Q: What does ML-r²SCAN give for a (0001)-oriented surface of Hf3C2 in R-3m?
A: The energy of oxygen adsorption with the regularized-restored SCAN (r²SCAN) functional is -3.7 eV.

Task: estimate the ML-RPBE result for the (201) surface of MgNiN4O12 in Cmmm.
Answer: RPBE-calculated hydrogen adsorption energy ΔE_H* 0.1 eV

Q: What does ML-r²SCAN give for a (0 1 0)-oriented surface of Pd2Bi2Te in Cmc2_1?
A: The OH adsorption energy using the regularized-restored SCAN (r²SCAN) functional is 0.5 eV.

Task: estimate the ML model of the study of adsorption in HSE06+D4 (starting from r2SCAN's structures) result for a (10-10)-oriented surface of ZrMo3Ga2N2 in P3m1.
Answer: energy of adsorption of hydrogen from D4-corrected HSE06 -0.6 eV

Q: What does an ML model of the study of adsorption in HSE06 (starting from r2SCAN's structures) give for a (1 0 0)-oriented surface of MnSb4RuRh2 in P1?
A: The energy of hydrogen adsorption with the Heyd–Scuseria–Ernzerhof (HSE06) functional is -0.3 eV.

Q: What does ML-RPBE give for a (0 0 1)-oriented surface of Sn3Bi4IrPb15 in P4mm?
A: The RPBE-calculated oxygen adsorption energy ΔE_O* is 1.0 eV.

Q: What does ML-RPBE give for the (021) surface of Fe3GaC in Pmmm?
A: The RPBE-calculated nitrogen adsorption energy ΔE_N* is -0.3 eV.

Q: What does an ML model of the study of adsorption in HSE06 (starting from r2SCAN's structures) give for the (010) surface of TaAlB in Cmcm?
A: The energy of oxygen adsorption with the Heyd–Scuseria–Ernzerhof (HSE06) functional is -1.4 eV.

Task: estimate the ML model of the study of adsorption in HSE06 (starting from r2SCAN's structures) result for a (0 1 0)-oriented surface of Cu2W4O13 in P-1.
Answer: adsorption energy E_ads of H2O calculated with the HSE06 hybrid functional -0.7 eV

Q: What does ML-r²SCAN give for a (1 1 -1)-oriented surface of YTa4SbPb2O16 in C2/c?
A: The CO adsorption energy using the regularized-restored SCAN (r²SCAN) functional is -0.7 eV.

Q: What does an ML model of the study of adsorption in HSE06+D4 (starting from r2SCAN's structures) give for a (1 1 1)-oriented surface of RuCo3 in Pm-3m?
A: The energy of adsorption of hydrogen from D4-corrected HSE06 is -0.8 eV.

Q: What does ML-r²SCAN give for a (4 1 1)-oriented surface of Tb4Zn3Al in Im-3m?
A: The energy of hydrogen adsorption with the regularized-restored SCAN (r²SCAN) functional is -0.9 eV.